Si impurity in Ni at T = 700 K by ML-r2SCAN → grain-boundary segregation free energy ΔG_seg -0.4 eV
Ru impurity in Al at T = 900 K by ML-r2SCAN → grain-boundary segregation free energy ΔG_seg -0.5 eV